Neural-network predictions

With ML-HSE06 + spin-orbit coupling, we obtain for the interface of In0.375Al0.625As0.625P0.375 with InP0.1875As0.8125 on a (110) InP substrate (remark: this method failed a lab check) a hole barrier from the first layer into the second of -0.45 eV.
With ML-r2SCAN+rVV10 with HSE06 band edges, we obtain for the point defect Zr_{Sc} in Sc3GaTe6 in Cmc21 (remark: further charges may be stable) a transition level above valence band (0/-1) of 1.08 eV.
Calculations on LaGa2 on AlSb(110) with ML-r2SCAN with HSE06 band edges (remark: this method failed a lab check) yield an electron barrier of 0.81 eV.
Calculations on the interface of SrSn0.25Zr0.75O3 with YScO3 on a (001) SrTiO3 substrate with an ML model of a dielectric-dependent hybrid + spin-orbit coupling (remark: this method failed a lab check) yield a hole barrier from the first layer into the second of -0.63 eV.
Calculations on LaCo3Si2 in P6/mmm with ML-r2SCAN meta-GGA yield a plasma frequency of 4.08 eV.
With ML-r2SCAN meta-GGA, we obtain for RbK2InAs2 in Pbcm an electronic permittivity by r2SCAN of 6.72.
With ML-r2SCAN+rVV10 with HSE06 band edges, we obtain for the point defect N_{Se} in CsSnSe3 in P-1 (remark: further charges may be stable) a transition level above valence band (0/-1) of 1.49 eV.
Calculations on CuSn4OFH7Cl in P4 with ML-HSE06 hybrid DFT yield an electronic permittivity of 5.29.
Calculations on Sr3LaO in P41 with ML-r2SCAN+rVV10 yield a plasma frequency of 1.34 eV.
With ML-r2SCAN meta-GGA, we obtain for Si2O3F2 in R-3m an estimated band gap of 6.82 eV.
With ML-r2SCAN+rVV10, we obtain for Mg4AuBiO in I4mm an estimated band gap of 0.00 eV.
Calculations on Cs2CuAsO4 in P21/m with ML-r2SCAN meta-GGA yield an estimated band gap of 2.46 eV.
Calculations on CsMg4Sb3 in P4/mmm (at 300 K) with ML-r2SCAN+rVV10 yield an isotopically pure lattice thermal conductivity of 2.04 W/(m K).
With ML-r2SCAN meta-GGA, we obtain for Rb3NaTl4H8S8 in I4/m an electronic permittivity of 4.51.
With ML-r2SCAN+rVV10, we obtain for Ta2O5 (110) with a GaS (0001) overlayer (remark: this method failed a lab check) a work of separation of 0.38 J/m².
With ML-r2SCAN+rVV10, we obtain for Ba5Au2C4 in Cmce a plasma frequency of 1.84 eV.
With ML-r2SCAN with HSE06's shift, we obtain for melt-quenched amorphous Ga30Si11Ag59 (remark: a learned potential made the glass; this method failed a lab check) an estimated Tauc gap of 1.62 eV.
With ML-DD-RSH-CAM, we obtain for the point defect Zr_{Y} in Y2BiInS6 in Ibca (remark: further charges may be stable) a transition level above valence band (+1/0) of 2.23 eV.
Calculations on the interface of Ge with MgSe0.5S0.5 on a (001) Si0.53125Ge0.46875 substrate with ML-HSE06 + spin-orbit coupling (remark: this method failed a lab check) yield a hole barrier from the first layer into the second of 2.44 eV.
Calculations on a Ni3Ge (110) contact to cubic Pr2O3 (110) with ML-r2SCAN+rVV10 with HSE06 band edges (remark: this method failed a lab check; 4f levels left out) yield an electron barrier of 1.64 eV.
With ML-r2SCAN+rVV10, we obtain for CaZnTeS in R3m an energy of formation of -1.32 eV/atom.
With ML-r2SCAN+rVV10, we obtain for Co (0001) deposited on Ti-terminated Ti3AlC2 (0001) (remark: this method failed a lab check) a work of separation of 4.92 J/m².
Calculations on glassy 41.8La2O3-36.9TiO2-21.3HfO2 (mol%) with ML-r2SCAN+rVV10 (remark: a learned potential made the glass) yield a Young's modulus of 95 GPa.
With ML-r2SCAN+rVV10 with HSE06 band edges, we obtain for a Cu (100) contact to In4Sn3O12 (001) (remark: this method failed a lab check) an electron barrier of -0.24 eV.